Neural-network predictions for materials that may not exist:

crystal & space group & method & remark & result \\
\hline
BaSr$_3$GaP$_3$Au$_{12}$S$_{16}$ & R3c & ML-r2SCAN and r2SCAN+rVV10 & - & total (electronic + ionic) dielectric constant 11.5 \\
(100)-oriented MoV surface & P2$_1$3 & ML-r²SCAN & - & surface energy 3.07 J/m^2 \\
osmium(0001)/gallium oxide (01$\bar{1}$2) (corundum structure) & - & ML-r2SCAN+rVV10 with HSE06 band edges & - & n-SBH 1.53 eV \\
titanium aluminide (101)/W-ended ditungsten boride (001) (CuAl2 structure) & - & ML-r2SCAN+rVV10 & this method failed a lab check & work of separation 4.79 J/m^2 \\
InGeO$_3$ & P$\bar{3}$1m & ML-r²SCAN & - & ε$_∞$ (r2SCAN) 3.90 \\
Fm-3m Au(111) on Fddd Sc2Te3(001) & - & ML-r2SCAN+rVV10 with HSE06 band edges & this method failed a lab check & n-SBH 0.24 eV \\
($\bar{1}$12)-oriented C$_{18}$H$_{14}$CuN$_8$ surface & P$\bar{1}$ & ML-r2SCAN+rVV10 & - & ionization energy 5.94 eV \\
HfLaTaO$_x$ glass (Hf:La:Ta = 48:41:11) & - & ML-r2SCAN+rVV10 & a learned potential made the glass & Young modulus 107 GPa \\
(01$\bar{1}$8)-oriented ordered SrTe$_{0.25}$Se$_{0.75}$ surface & R$\bar{3}$m & ML-r2SCAN+rVV10 & - & ionization energy 4.45 eV \\
Ca$_2$Mg$_6$CdSb$_6$ & P1 & ML-HSE06 & - & high-frequency dielectric constant 10.2 \\
largely disordered TiHf on amorphous HfO2 with 4.5 O/nm² between them & - & ML-r²SCAN & a learned potential made the glass; this method failed a lab check & EWF 3.55 eV \\
Ru5Pd4Sn3 & I4/mmm & ML-r²SCAN & - & bulk modulus 198 GPa \\